compound	space group	functional	r2SCAN-BTE orientationally averaged lattice thermal conductivity at 300 K in the isotopically pure limit [W/mK]
Al2GaAs3	P21/m	ML-r²SCAN+rVV10	22.1